ordered Ga0.8Al0.2As [R3m] by ML-r2SCAN+rVV10 → electron mass (in the ab plane) 0.08 m_e
BaScS2F [P4/mmm] by ML-r²SCAN → electron mass (in the ab plane) 0.3 m_e
Br4ClCs2F3Mo [I4/mmm] by ML-r2SCAN+rVV10 → electron mass (in the ab plane) 3 m_e
Sr3Al2MoO9 [P-3m1] by ML-r²SCAN → electron mass (in the ab plane) 1.4 m_e
B2BiO6Sc [R-3] by ML-r²SCAN → electron mass (in the ab plane) 1.2 m_e
CeLiOTe [P4/nmm] by ML-r²SCAN → electron mass (in the ab plane) 5 m_e
Cr2MnO6Sn [P312] by ML-r2SCAN+U → electron mass (in the ab plane) 1.0 m_e
I9Rb3Ru2 [P6_3/mmc] by ML-r2SCAN+rVV10 → electron mass (in the ab plane) 4 m_e
F6Hg2Sr [P-31m] by ML-r²SCAN → electron mass (in the ab plane) 0.5 m_e
Rb6Ag3Hg2Bi3Br22 [I4/m] by ML-r2SCAN+rVV10 → electron mass (in the ab plane) 0.6 m_e
GeIn3Ra9S20Y3 [P3] by ML-r2SCAN+rVV10 → electron mass (in the ab plane) 0.8 m_e
Li2SnSrTe4 [I-42m] by ML-r2SCAN+rVV10 → electron mass (in the ab plane) 0.4 m_e
Ca6ClF2N3 [P-3m1] by ML-r²SCAN → electron mass (in the ab plane) 0.5 m_e
SnP2O3S3 [R3] by ML-r2SCAN+rVV10 → electron mass (in the ab plane) 1.1 m_e
AlMnSc3Se7 [P6_3] by ML-r2SCAN+rVV10 → electron mass (in the ab plane) 4 m_e
K2ZnP4O12 [I-4] by ML-r²SCAN → electron mass (in the ab plane) 0.5 m_e
BiCuNi2O6 [R3] by ML-r2SCAN+U → electron mass (in the ab plane) 2.0 m_e
NiSbSm3Te7 [P6_3] by ML-r²SCAN → electron mass (in the ab plane) 1.2 m_e
EuKNaO5Ta [P4/nmm] by ML-r²SCAN → electron mass (in the ab plane) 12 m_e
LaTe4Tl [P4/nbm] by ML-r2SCAN+rVV10 → electron mass (in the ab plane) 0.3 m_e
K3Mo(O2)4 [I-42m] by ML-r²SCAN → electron mass (in the ab plane) 7 m_e
AgPoRb [P6_3/mmc] by ML-r2SCAN+rVV10 → electron mass (in the ab plane) 0.04 m_e
barium metatantalate [P4/m] by ML-r²SCAN → electron mass (in the ab plane) 1.9 m_e
CoF6Ge [R-3] by ML-r2SCAN+U → electron mass (in the ab plane) 16 m_e